Estimated by a model fitted to DFT

ML-r²SCAN+rVV10 run on CuMnAs (100)/Mg (0001) junction finished: ideal work of separation (W_sep) = 1.69 J/m^2
ML-r²SCAN+rVV10 run on Sb (0001)/AlN (10−10) interface (remark: this method failed its lab check) finished: separation work = 0.7 J/m^2
ML-r²SCAN+rVV10 run on V2C (010)/hexagonal La (0001) junction finished: ideal work of separation (W_sep) = 3.29 J/m^2
ML-r²SCAN+rVV10 run on K (110)/Lu2WO6 (001) junction (remark: this method failed a lab check: work of separation) finished: ideal work of separation (W_sep) = 1.01 J/m^2
ML-r²SCAN+rVV10 run on P-3m1 Ni2In3(10-10) on Pnma Pt2Ge3(001) finished: ideal work of separation (W_sep) = 2.25 J/m^2
ML-r²SCAN+rVV10 run on In (001)/RuGe (100) junction (remark: this method failed a lab check: work of separation) finished: ideal work of separation (W_sep) = 2.14 J/m^2
ML-r²SCAN+rVV10 run on Y5Si3 (0001)/hexagonal Co (0001) junction finished: ideal work of separation (W_sep) = 3.2 J/m^2
ML-r²SCAN+rVV10 run on Bi2O3 (10-1)/Si (110) junction finished: ideal work of separation (W_sep) = 0.88 J/m^2
ML-r²SCAN+rVV10 run on SrS (100)/CuFeO2 (01-12) junction finished: ideal work of separation (W_sep) = 0.7 J/m^2
ML-r²SCAN+rVV10 run on IrO2 (100)/ZnSiO3 (110) junction (remark: this method failed a lab check: work of separation) finished: ideal work of separation (W_sep) = 1.6 J/m^2
ML-r²SCAN+rVV10 run on Ag (110)/RbIO3 (11-20) junction (remark: this method failed a lab check: work of separation) finished: ideal work of separation (W_sep) = 0.66 J/m^2
ML-r²SCAN+rVV10 run on Re (10-10)/Al (110) junction finished: ideal work of separation (W_sep) = 3.88 J/m^2
ML-r²SCAN+rVV10 run on NdOBr (001)/Cu3NbSe4 (100) junction finished: ideal work of separation (W_sep) = 0.48 J/m^2
ML-r²SCAN+rVV10 run on Fe2B (101)/ZnSe (110) junction (remark: this method failed a lab check: work of separation) finished: ideal work of separation (W_sep) = 1.19 J/m^2
ML-r²SCAN+rVV10 run on Cu(111) on Ta-ended Ta2AlC(0001) (211 MAX structure) (remark: this method has passed no lab check, and failed one on pairs that react) finished: separation work = 4.36 J/m^2
ML-r²SCAN+rVV10 run on PdTe (10-10)/Zr2InN (0001) junction finished: ideal work of separation (W_sep) = 3.29 J/m^2